Compound  Symmetry  System  Theory  Remark  Result
TaSn<sub>6</sub>MoW  P-31m  -  ML-r²SCAN  -  predicted band gap 0.00 eV
LaRh<sub>2</sub>–silicon (110) interface  -  -  ML-r²SCAN  -  interfacial energy -0.93 J m-2
Zr<sub>3</sub>AlN (001) on top of InGaSb<sub>2</sub> (001) [zincblende (100)]  -  -  ML-r2SCAN+rVV10 with HSE06 band edges  this method failed a lab check  Schottky barrier Φ<sub>n</sub> 0.07 eV
PbBi<sub>2</sub>O<sub>4</sub>  P2<sub>1</sub>  -  ML-HSE06  -  predicted band gap 2.86 eV
Os(0001) on LiTaO3(11−20) (lithium niobate structure)  -  -  ML-r2SCAN+rVV10 with HSE06 band edges  -  Schottky barrier Φ<sub>n</sub> 1.81 eV
Y<sub>2</sub>Be<sub>2</sub>GeO<sub>7</sub>  C2/m  -  ML-HSE06  -  predicted band gap 6.24 eV
BaRhSb  P2<sub>1</sub>/c  -  ML-r2SCAN+rVV10  -  formation energy from the elements -0.88 eV per atom
Fm-3m LiF(100) on R3m Ga3PO7(11-20)  -  -  ML-r2SCAN+rVV10  this method failed a lab check  ideal work of separation (W<sub>sep</sub>) 0.87 J m-2
Mn<sub>2</sub>MgPt<sub>2</sub>Al<sub>3</sub>  Cm  -  ML-r²SCAN  -  predicted band gap 0.00 eV
BaGaF<sub>5</sub>  P2<sub>1</sub>2<sub>1</sub>2<sub>1</sub>  Al dopant on a Ga site  ML-HSE06  further charges may be stable  E(1+/0) - E<sub>VBM</sub> 1.96 eV
Zr<sub>3</sub>GeO<sub>8</sub>  P2  -  ML-HSE06  -  static dielectric constant 23.0
bilayer Tc3Se4Cl  -  -  ML-r2SCAN+rVV10  this method failed a lab check  work of adhesion (W<sub>ad</sub>) 0.331 J m-2